- Dy3Se2 (R-3m): ML-DFT (r2SCAN) (remark: 4f levels left out) predicted band gap in the presence of spin-orbit coupling 0.00 eV
- AgSbS (Pnma): ML-hybrid DFT (HSE06) predicted band gap in the presence of spin-orbit coupling 0.66 eV
- Ce2AsON (P3m1): ML-hybrid DFT (HSE06) predicted band gap in the presence of spin-orbit coupling 0.99 eV
- TlBF6 (Fm-3m): ML-hybrid DFT (HSE06) predicted band gap in the presence of spin-orbit coupling 4.95 eV
- Zr2MoCN (P4/nmm): ML-DFT (r2SCAN) predicted band gap in the presence of spin-orbit coupling 0.01 eV
- NiMnC2O6 (R-3): ML-r2SCAN+U predicted band gap in the presence of spin-orbit coupling 3.64 eV
- Li3V2Ag3O8 (P3m1): ML-hybrid DFT (HSE06) predicted band gap in the presence of spin-orbit coupling 3.35 eV
- PdCrNbS5 (C2/c): ML-r2SCAN+U predicted band gap in the presence of spin-orbit coupling 0.01 eV
- GeCuTe2 (Pmmm): ML-r2SCAN+rVV10 predicted band gap in the presence of spin-orbit coupling 0.00 eV
- AlMo3 (R-3m): ML-DFT (r2SCAN) predicted band gap in the presence of spin-orbit coupling 0.00 eV
- CaWNi4 (Pbam): ML-HSEsol predicted band gap in the presence of spin-orbit coupling 0.03 eV
- Ba3Eu2MoO9 (P2_1): ML-DFT (r2SCAN) predicted band gap in the presence of spin-orbit coupling 0.41 eV
- Pt2TeS3 (C2/m): ML-hybrid DFT (HSE06) predicted band gap in the presence of spin-orbit coupling 0.91 eV
- PbCa2S4 (R-3m): ML-r2SCAN+rVV10 predicted band gap in the presence of spin-orbit coupling 0.46 eV
- VRh2 (C2/m): ML-r2SCAN+rVV10 predicted band gap in the presence of spin-orbit coupling 0.00 eV
- Gd3Ca7 (Cmmm): ML-DFT (r2SCAN) predicted band gap in the presence of spin-orbit coupling 0.01 eV
- C14H15FAg4O4 (P-1): ML-hybrid DFT (HSE06) predicted band gap in the presence of spin-orbit coupling 3.58 eV
- InSr7 (P321): ML-hybrid DFT (HSE06) predicted band gap in the presence of spin-orbit coupling 0.02 eV
- HfTi24Nb8Ga6Ge3 (P4mm): ML-DFT (r2SCAN) predicted band gap in the presence of spin-orbit coupling 0.00 eV
- Ca4ZnO5 (C2/m): ML-hybrid DFT (HSE06) predicted band gap in the presence of spin-orbit coupling 5.08 eV
- La4ZrZn7Ag4Au2 (Immm): ML-DFT (r2SCAN) predicted band gap in the presence of spin-orbit coupling 0.00 eV
- Mn10H10Cl2 (P21): ML-hybrid DFT (HSE06) predicted band gap in the presence of spin-orbit coupling 1.87 eV
- Ba4AgSn (C2/c): ML-DFT (r2SCAN) predicted band gap in the presence of spin-orbit coupling 0.00 eV
- Ti3PtO8 (P-1): ML-hybrid DFT (HSE06) predicted band gap in the presence of spin-orbit coupling 2.47 eV
- K3BiS3 (P2_1/m): ML-r2SCAN+rVV10 predicted band gap in the presence of spin-orbit coupling 2.29 eV
- BaIrSnGe2 (P6_3mc): ML-DFT (r2SCAN) predicted band gap in the presence of spin-orbit coupling 0.00 eV
- NiZrF6 (Cmme): ML-hybrid DFT (HSE06) predicted band gap in the presence of spin-orbit coupling 6.36 eV
- NbPd5Ga (P4/mmm): ML-DFT (r2SCAN) predicted band gap in the presence of spin-orbit coupling 0.00 eV
- BaRuZn3 (Imma): ML-DFT (r2SCAN) predicted band gap in the presence of spin-orbit coupling 0.00 eV
- LiFeGaTe4 (P4_122): ML-r2SCAN+rVV10 predicted band gap in the presence of spin-orbit coupling 0.00 eV
- FrRb3O (Pm-3m): ML-DFT (r2SCAN) predicted band gap in the presence of spin-orbit coupling 0.01 eV
- LiIn2AgS4 (I-4): ML-r2SCAN+rVV10 predicted band gap in the presence of spin-orbit coupling 1.60 eV